Predictions of a model fitted to DFT for materials that may not exist (not simulated directly)

HoTi2O4 (No. 10) was studied in ML-r²SCAN+U (remark: 4f moments left out), where its net spin moment equals 0.001 μB/atom.
Within ML-r²SCAN+rVV10, NbB(111) (CrB type) with a Ta(110) overlayer (remark: this method failed a lab check) is found to have a work of adhesion (lesser of the work of separation and twice the metal surface energy) of 5.1 J m⁻².
Within ML-r²SCAN, CePd5Sn (No. 62) is found to have a density of states at the Fermi level of 0.460 per eV per atom.
Zr12NiPd3C8 (I4mm) was studied in ML-r²SCAN, where its K equals 181 GPa.
Within ML-r²SCAN, Ru3IrTe8 (No. 62) is found to have a C44 of 65.0 GPa.
Mn3Pd3Pt4PbAu18 (No. 99) was studied in ML-r²SCAN, where its ρ_calc equals 17.0 g/cm3.
Within ML-r²SCAN+rVV10 and r²SCAN, HgCdS2 (No. 156) is found to have a maximum longitudinal piezoelectric coefficient e33* of 0.62 C/m².
Sn vacancy in GeSn3O8 (Immm) (in the growth that favours it most) was studied in ML-r²SCAN with HSE06 band edges (remark: further charges may be stable), where its charge-state -1 formation energy (EF at the VB maximum) equals 10.16 eV.
Rb4InI5 (No. 79) was studied in ML-r²SCAN+rVV10 and r²SCAN, where its hole polaron coupling constant (Froehlich alpha) equals 8.9.
Within ML-r²SCAN, Er3CuSiS7 (No. 173) is found to have an electron-polaron mass m_pol of 0.94 m_0.
Within ML-r²SCAN shifted to the HSE06 gap, SrPtMgF6 (No. 163) is found to have a direct absorption edge (α = 10 μm⁻¹) of 6.76 eV.
MgSi(AlO3)2 (No. 148) (300 K) was studied in ML-r²SCAN, where its c-axis phonon thermal conductivity kph equals 18.7 W m-1 K-1.
Ca-terminated CaZrO3(010) (orthorhombic perovskite type) with a La(111) overlayer was studied in ML-r²SCAN+rVV10, where its metal–substrate distance equals 2.63 Å.
Cs6Se2IBr (P4/mmm) was studied in ML-r²SCAN+rVV10, where its estimated lowest direct energy gap with spin–orbit effects equals 2.17 eV.
Within ML-r²SCAN, HfMg15Al2Si3Ir9 (P2) is found to have a Debye velocity of 3.05 km s⁻¹.
Ca2AgIn4Ga3 (No. 115) was studied in ML-r²SCAN, where its Fermi velocity vF (rms) equals 8.6 ×10⁵ m/s.
Within ML-r²SCAN, Pt5Ga6 (Immm) is found to have a Debye velocity of 1.93 km s⁻¹.
LaAg2ZnAl (No. 119) was studied in ML-r²SCAN, where its E_coh with spin-orbit coupling equals 3.25 eV per atom.
RbCaGa2SnN7 (No. 121) was studied in ML-r²SCAN, where its polaron-renormalised hole mass equals 3.12 m_0.
Within ML-HSE06, a neutral vacancy on the oxygen sublattice in Li3Ni2NbO6 (No. 12) is found to have a change in net magnetic moment per vacancy of -0.003 Bohr magnetons.
Within ML-r²SCAN shifted to the HSE06 gap+SOC, BiSF (P63mc) is found to have a refractive index for 589 nm light polarised normal to the c axis of 3.22.
Na2LiVF6 (P21/c) was studied in ML-r²SCAN+U, where its estimated bandgap volume deformation potential αV equals 0.42 eV.
Within ML-r²SCAN, TaZnIr (No. 11) is found to have an ε1 at 633 nm of 9.6.
Within ML-r²SCAN, Sc2CoRu (P21212) is found to have a negative ratio of transverse to axial strain of 0.294.
Within ML-r²SCAN, ScMn6Ge6 (No. 71) is found to have a zero-point energy of 36.4 meV/atom.
Within ML-r²SCAN, Mg4Cr2SnSi (No. 67) is found to have an interband ε2 at 5 eV of 6.59.
Within ML-r²SCAN+SOC, RbSc(SeO3)(SeO4) (No. 166) is found to have a k-linear spin-splitting coefficient of the valence band of 0.0000 eV Å.
LiNiSbO4 (Pmc21) was studied in ML-r²SCAN+U shifted to the HSE06 gap, where its η_max of an ideal 0.5 μm thick solar cell (direct transitions only) equals 0.3 %.
Au2ZrGa (No. 194) was studied in ML-r²SCAN, where its C12 equals 129 GPa.
Within ML-r²SCAN+SOC, yttrium oxyorthosilicate (No. 15) is found to have a conduction band spin splitting parameter αc of 0.0000 eV Å.
Within ML-r²SCAN+rVV10, Sr2ScAlTe5 (Cmc21) (at 300 K) is found to have a median mean free path (MFP) of heat-conducting phonons of 15.5 nm.
Within ML-r²SCAN, a neutral vacancy on the oxygen sublattice in Cu3GeO5 (No. 194) is found to have a change in net magnetic moment per vacancy of -0.003 Bohr magnetons.